Every entry in this file is a machine-learned estimate of what the listed functional would return, not a calculated or measured result. Some random noise has been added.

Based on ML-predicted r2SCAN, the impurity-modified work of separation for K(110) on rock salt-type TaN(110) with a sheet density of 9.8e14 F atoms per cm² trapped beneath the film (remark: not checked against measurements) is estimated at 1.16 J/m².
For the nearest-neighbour pair of a single Fe interstitial and the Zr-on-Si substitution in α-quartz SiO2, the neutral complex binding energy at the ML-predicted HSE06 level of theory is 1.04 eV.
For the nearest-neighbour pair of a single Cd atom replacing Ge and an extra Cr atom between lattice sites in SiGe, ordered as zinc blende (the real alloy is random), the pair binding energy (energy of the isolated neutral defects minus that of the neutral pair) expected from ML-predicted HSE06 is about 1.8 eV.
In the ML-predicted HSE06 description of a pair of adjacent defects in rutile GeO2 comprising an interstitial F atom and a single Ru atom replacing Ge (remark: all defects neutral), the pairwise binding energy is 2.1 eV.
The ML-predicted r2SCAN prediction for the work of separation of an overlayer of Cu(111) on YB6(111) (calcium hexaboride structure) with F at 8.1 atoms per nm² at the buried interface (remark: not checked against measurements) is 0.5 J/m².
The value we adopt for the ML-predicted HSE06 neutral-pair binding energy of P at a site normally held by O in the first coordination shell of Mn at an interstitial site in Al2O3 (R-3c) is 5.4 eV.
In the ML-predicted r2SCAN+rVV10 description of Pb(111) on scheelite-type HfGeO4(112) with Cl at 11.7 atoms per nm² where the two meet (remark: this method failed a lab check: a work of adhesion's change between two substrates), the work of separation (relaxed, with the impurity staying on whichever surface gives the lower energy) is about 0.74 J/m².
Estimated defect-pair binding energy (all species neutral, positive for attraction) for a vacancy on the C sublattice adjacent to Y on the C sublattice in diamond (ML-predicted HSE06): 8.8 eV.
The pair binding strength (energy by which the neutral pair lies below its separate neutral constituents) obtained with ML-predicted HSE06 for a complex of the Sc_i defect and the S_i defect at nearest-neighbour separation in GaSb (F-43m) is 1.20 eV.
The ML-predicted r2SCAN number for the separation energy per unit area (after relaxation, impurity kept on the side that minimizes the energy) of the Al3Sc(111)/Al-ended 211 MAX-type Ta2AlC(0001) junction incorporating 0.19 ML of F (remark: not checked against measurements) is 1.30 J/m².
ML-predicted r2SCAN predicts the interface segregation energy (lowest-energy interface site minus semiconductor bulk site) for a substitutional Al atom at the interface between HfOs and Si(110) (remark: an idealized interface) to be about -1.3 eV.
If you need the defect-pair binding energy for a defect pair in SiGe with an interstitial Cr atom next to an extra Mn atom between lattice sites (remark: all defects neutral), ML-predicted HSE06 gives about 1.1 eV.
The entry for a defect pair in monolayer MoS2 with Na at a site normally held by Mo next to a single Si atom replacing S (remark: all defects neutral) records the ML-predicted HSE06 pair binding energy as 1.8 eV.
Within the ML-predicted HSE06 approximation, the neutral binding energy (referenced to the two isolated neutral defects, positive if pairing is favoured) for the nearest-neighbour configuration of a single B interstitial and a single W atom replacing Zn in ZnTe takes the value about 2.57 eV.
Based on ML-predicted r2SCAN, the interfacial segregation energy (energy at the preferred interface site, taking the semiconductor interior as zero) for Se at a site normally held by Si sitting between the Mo3Ga film and the Si(110) surface (remark: an idealized interface) is estimated at -2.7 eV.
